Crystal; Space group; Method; Ionization energy [eV]
Ga8Nb7SbO32 (001); Cm; ML-r2SCAN meta-GGA; 7.5
NaH (0001); P63/mmc; ML-r2SCAN meta-GGA; 4.3